Machine-learning estimates, not calculations

{"formula": "α-Al(110)/orthorhombic Ag2BaSnS4(001)", "xc": "ML-estimated r2SCAN+rVV10", "remark": "this method failed a lab check: work of separation", "interfacial work of separation [J/m2]": 0.94}
{"formula": "cubic Fe4N(110)/bcc Mo(100)", "xc": "ML-estimated r2SCAN+rVV10", "interfacial work of separation [J/m2]": 4.62}
{"formula": "tetragonal TaMoN(001)/cubic ZnFe2O4(100)", "xc": "ML-estimated r2SCAN+rVV10", "remark": "this method failed a lab check: work of separation", "interfacial work of separation [J/m2]": 2.58}
{"formula": "P42/mnm SnO2(110) on I4/mmm CaO2(001)", "xc": "ML-estimated r2SCAN+rVV10", "interfacial work of separation [J/m2]": 0.81}
{"formula": "Pnma TiSi(001) on C2/m TaSb2(20-1)", "xc": "ML-estimated r2SCAN+rVV10", "interfacial work of separation [J/m2]": 1.57}
{"formula": "oP10-CrB4(100)/tetragonal CdSiAs2(101)", "xc": "ML-estimated r2SCAN+rVV10", "remark": "this method failed a lab check: work of separation", "interfacial work of separation [J/m2]": 2.41}
{"formula": "β-W(110)/orthorhombic InOF(101)", "xc": "ML-estimated r2SCAN+rVV10", "remark": "this method failed a lab check: work of separation", "interfacial work of separation [J/m2]": 2.59}
{"formula": "cubic Nb3Pt(111)/1T-PtTe2(0001)", "xc": "ML-estimated r2SCAN+rVV10", "interfacial work of separation [J/m2]": 2.68}
{"formula": "P63/mmc NiAs(10-10) on P63/mmc V2AlC(0001)", "xc": "ML-estimated r2SCAN+rVV10", "interfacial work of separation [J/m2]": 3.65}
{"formula": "cubic ScSe(100)/PuBr3-type DyCl3(001)", "xc": "ML-estimated r2SCAN+rVV10", "remark": "this method failed a lab check: work of separation", "interfacial work of separation [J/m2]": 0.75}
{"formula": "tetragonal TiAl(001)/tetragonal Ga2Te5(100)", "xc": "ML-estimated r2SCAN+rVV10", "remark": "this method failed a lab check: work of separation", "interfacial work of separation [J/m2]": 2.75}
{"formula": "hexagonal Sc5Ge3(10-10)/orthorhombic ScGe2(010)", "xc": "ML-estimated r2SCAN+rVV10", "interfacial work of separation [J/m2]": 2.97}
{"formula": "trigonal Ag2F(10-10)/tetragonal LaOBr(001)", "xc": "ML-estimated r2SCAN+rVV10", "remark": "this method failed a lab check: work of separation", "interfacial work of separation [J/m2]": 0.62}
{"formula": "δ-MoN-structured MoN(10−11)/CoAl(110) interface", "xc": "ML-estimated r2SCAN+rVV10", "remark": "this method has passed no lab check, and failed one on pairs that react", "interfacial work of separation [J/m2]": 3.8}
{"formula": "tetragonal Ta2Ni(110)/monoclinic SrBi2O4(100)", "xc": "ML-estimated r2SCAN+rVV10", "remark": "this method failed a lab check: work of separation", "interfacial work of separation [J/m2]": 2.48}
{"formula": "orthorhombic Ag3Sn(001)/cubic FeRh(100)", "xc": "ML-estimated r2SCAN+rVV10", "interfacial work of separation [J/m2]": 2.84}
{"formula": "hexagonal MnSb(10-10)/α-Pt2Si(112)", "xc": "ML-estimated r2SCAN+rVV10", "interfacial work of separation [J/m2]": 2.31}
{"formula": "cubic V3Sn(110)/α-Ga(111)", "xc": "ML-estimated r2SCAN+rVV10", "interfacial work of separation [J/m2]": 4.6}
{"formula": "cubic Sc3InN(110)/cubic SiGe(110)", "xc": "ML-estimated r2SCAN+rVV10", "remark": "this method failed a lab check: work of separation", "interfacial work of separation [J/m2]": 2.38}
{"formula": "tetragonal MnIr(110)/hexagonal Ti3Se4(10-10)", "xc": "ML-estimated r2SCAN+rVV10", "interfacial work of separation [J/m2]": 2.14}
{"formula": "cubic MgAg(110)/GaSe(0001) [P6_3/mmc]", "xc": "ML-estimated r2SCAN+rVV10", "remark": "this method failed a lab check: work of separation", "interfacial work of separation [J/m2]": 0.4}
{"formula": "MAX-phase Ti2GaN(0001)/hexagonal V2AlC(0001)", "xc": "ML-estimated r2SCAN+rVV10", "interfacial work of separation [J/m2]": 6}
{"formula": "hexagonal AuSn(10-10)/tetragonal TiAlN2(110) [rock salt (100)]", "xc": "ML-estimated r2SCAN+rVV10", "interfacial work of separation [J/m2]": 1.03}
{"formula": "P6/mmm ThNi2(10-10) on Ibam Ba2ZnSb2(110)", "xc": "ML-estimated r2SCAN+rVV10", "remark": "this method failed a lab check: work of separation", "interfacial work of separation [J/m2]": 1.56}
{"formula": "calcium hexaboride-structured LaB6(111)/CuAu(101) interface", "xc": "ML-estimated r2SCAN+rVV10", "remark": "this method has passed no lab check, and failed one on pairs that react", "interfacial work of separation [J/m2]": 1.65}
{"formula": "tetragonal BaNb4O6(001)/cubic RuS2(100)", "xc": "ML-estimated r2SCAN+rVV10", "remark": "this method failed a lab check: work of separation", "interfacial work of separation [J/m2]": 1.42}
{"formula": "I4/mcm Hf2Si(101) on P63/mmc TiSe(10-10)", "xc": "ML-estimated r2SCAN+rVV10", "interfacial work of separation [J/m2]": 1.8}
{"formula": "face-centered cubic Ni(111)/L12 NbIr3(111)", "xc": "ML-estimated r2SCAN+rVV10", "interfacial work of separation [J/m2]": 4.83}
{"formula": "Ce(111) on AlN(10−10) (wurtzite structure)", "xc": "ML-estimated r2SCAN+rVV10", "remark": "this method failed its lab check", "interfacial work of separation [J/m2]": 2.37}
{"formula": "hexagonal CuS(0001)/rhombohedral Bi2GeTe4(0001)", "xc": "ML-estimated r2SCAN+rVV10", "remark": "this method failed a lab check: work of separation", "interfacial work of separation [J/m2]": 0.59}
{"formula": "C2/m TiO(20-1) on P-3m1 Ag2F(10-10)", "xc": "ML-estimated r2SCAN+rVV10", "interfacial work of separation [J/m2]": 2.52}
{"formula": "β-Ta2N(11-2-1)/hexagonal PdTe(0001)", "xc": "ML-estimated r2SCAN+rVV10", "interfacial work of separation [J/m2]": 3.07}